Surrogate-model predictions

Ibam V6Si5(010) on P4/mbm RbAlF4(111) by estimated r²SCAN+rVV10 (remark: this method failed a lab check: work of separation) => work of separation 0.8 J/m²
P63/mmc Ti3AlC2(0001) on P-3m1 MgO2H2(0001) by estimated r²SCAN+rVV10 (remark: this method failed a lab check: work of separation) => work of separation 0.9 J/m²
TaTe2(20-1) on ZnO(0001)A by estimated r²SCAN+rVV10 (remark: this method failed a lab check: work of separation) => work of separation 0.7 J/m²
A15 W(110) on Pr2O2S(0001) by estimated r²SCAN+rVV10 (remark: this method failed a lab check: work of separation) => work of separation 2 J/m²
P6/mmm MgB2(10-11) on P212121 ZnO2H2(010) by estimated r²SCAN+rVV10 (remark: this method failed a lab check: work of separation) => work of separation 1.6 J/m²
Ti3SiC2(0001) on Ta2N(0001) by estimated r²SCAN+rVV10 => work of separation 6.2 J/m²
MoSi2(101) on TaAs(101) by estimated r²SCAN+rVV10 => work of separation 2.7 J/m²
Cr(110) on VB(101) (CrB structure) by estimated r²SCAN+rVV10 (remark: this method has passed no lab check, and failed one on pairs that react) => work of separation 4.4 J/m²
Ni(111) on Ag3Sn(100) by estimated r²SCAN+rVV10 => work of separation 2.7 J/m²
RbBr(100) on ZnGeAs2(100) by estimated r²SCAN+rVV10 => work of separation 0.2 J/m²
TiRu(111) on K(100) by estimated r²SCAN+rVV10 => work of separation 1.3 J/m²
CaPtF6(01-12) on Ba2TiSi2O8(110) by estimated r²SCAN+rVV10 => work of separation 0.9 J/m²
Pt(100) on NdTe(100) by estimated r²SCAN+rVV10 => work of separation 3.2 J/m²
HoS(100) on Li2AgSb(110) by estimated r²SCAN+rVV10 (remark: this method failed a lab check: work of separation) => work of separation 1 J/m²
TiRu(111) on SmRh(111) by estimated r²SCAN+rVV10 => work of separation 4 J/m²
Cu3Ge(001) on TbAs(100) by estimated r²SCAN+rVV10 => work of separation 1.5 J/m²
ZnP2(001) on trigonal La2O3(0001) by estimated r²SCAN+rVV10 => work of separation 0.8 J/m²
Lu2WO6(100) on HfSe3(001) by estimated r²SCAN+rVV10 => work of separation 0.4 J/m²
PrOI(001) on AlInP2(112) [zincblende (110)] by estimated r²SCAN+rVV10 => work of separation 0.2 J/m²
Pt3Si(10-1) on NaInS2(10-14) by estimated r²SCAN+rVV10 (remark: this method failed a lab check: work of separation) => work of separation 1 J/m²
TaN(10-10) [P-6m2] on ZrSi2(010) by estimated r²SCAN+rVV10 => work of separation 2.9 J/m²
R-3c Ni3C(10-14) on Ccce AuSn4(001) by estimated r²SCAN+rVV10 => work of separation 3.1 J/m²
P4/mmm FeNi(001) on P63/mmc AuSn(10-10) by estimated r²SCAN+rVV10 => work of separation 2.6 J/m²
CsCl(100) on ZnSe(100) by estimated r²SCAN+rVV10 => work of separation 1 J/m²
TmAu(110) on Ni2Ge(100) by estimated r²SCAN+rVV10 => work of separation 2.8 J/m²
PdGe(111) on MgB2(10-11) by estimated r²SCAN+rVV10 => work of separation 2.2 J/m²
MgGeN2(010) on Sr2Sn(100) by estimated r²SCAN+rVV10 => work of separation 1.1 J/m²
litharge-structured SnO(001) covered by W(110) by estimated r²SCAN+rVV10 (remark: this method failed a lab check: a work of adhesion's change between two substrates) => work of separation 1.7 J/m²
Cu3Al(001) on Cu(110) by estimated r²SCAN+rVV10 => work of separation 3.2 J/m²
Pn-3m SiC2N4(100) on Pnma SrZnO2(101) by estimated r²SCAN+rVV10 => work of separation 0.8 J/m²
Fd-3m ZrMo2(111) on Fm-3m Ca(100) by estimated r²SCAN+rVV10 => work of separation 2.3 J/m²
P4/mmm CoPt(001) on Pmmn RuB2(110) by estimated r²SCAN+rVV10 => work of separation 4.5 J/m²